monoclinic PtTaBO6 in P2/c; ML-DFT (r2SCAN); estimated band-gap energy: 1.42 eV
monoclinic CsBe2P3O10 in C2/c; ML-DFT (r2SCAN); estimated band-gap energy: 6.55 eV
Zr2Si/InGaP2(001) interface; ML-r²SCAN with HSE06 band edges (remark: this method failed a lab check); Schottky barrier to the conduction band: 0.75 eV
BaRh12P6 in R-3m; ML-DFT (r2SCAN); ωp: 2.68 eV
monoclinic Cu3Ag2W10Se20 in C2; ML-r²SCAN+rVV10; ωp: 1.11 eV
triclinic C6H5Li2NaO7 in P-1; ML-r²SCAN+rVV10; electron band mass: 6.4 mₑ
triclinic In2AgSbTeS in P-1, In-on-Ag antisite, under the most favorable growth conditions for the defect; ML-r²SCAN+rVV10 with HSE06 band edges (remark: further charges may be stable); energy of defect formation with the Fermi level at the gap centre: 0.43 eV
Nb(110)/YAlO3(001) (orthorhombic perovskite type) interface; ML-r²SCAN+rVV10 with HSE06 band edges; Schottky barrier to the conduction band: 2.83 eV